Within ML-r²SCAN+rVV10, Sc3TiTl2In3Se12 (C2/m) is found to have a splitting of the top two valence bands of 0.093 eV.

Sc2ZrO5 (Cmcm) was studied in ML-r2SCAN, where its splitting of the top two valence bands equals 0.172 eV.

Within ML-r²SCAN+rVV10, C21H28Br6O3 (P1) is found to have a splitting of the top two valence bands of 0.111 eV.

GaF3 (Pm-3m) was studied in ML-r2SCAN, where its splitting of the top two valence bands equals 0.000 eV.

Within ML-r2SCAN, RbTlZnF₄ (I4mm) is found to have a splitting of the top two valence bands of 0.806 eV.

Within ML-r2SCAN, Ga(TeO4)H (C2/m) is found to have a splitting of the top two valence bands of 0.168 eV.

Within ML-r2SCAN, SrMo(ZrO₄)₂ (C2/m) is found to have a splitting of the top two valence bands of 0.248 eV.

H2SO3 (P212121) was studied in ML-r²SCAN+rVV10, where its splitting of the top two valence bands equals 0.000 eV.

RaAg2O4 (I41/a) was studied in ML-r2SCAN, where its splitting of the top two valence bands equals 0.001 eV.

Within ML-r2SCAN, BiHfPS₆ (P-31c) is found to have a splitting of the top two valence bands of 0.026 eV.

Within ML-r²SCAN+rVV10, Ca2(O2)Cl2 (C2/m) is found to have a splitting of the top two valence bands of 0.281 eV.

HgLaNaSe₂S (Cmcm) was studied in ML-r²SCAN+rVV10, where its splitting of the top two valence bands equals 0.005 eV.

C₁₃H₁₂O₅ (P2₁) was studied in ML-r²SCAN+rVV10, where its splitting of the top two valence bands equals 0.001 eV.

Within ML-r2SCAN, Ba8Rh7SbF40 (P-1) is found to have a splitting of the top two valence bands of 0.005 eV.

GdSiF7 (P21/c) was studied in ML-r2SCAN, where its splitting of the top two valence bands equals 0.001 eV.

Tl₂Mn₂GeS₄ (Ibam) was studied in ML-r2SCAN, where its splitting of the top two valence bands equals 0.191 eV.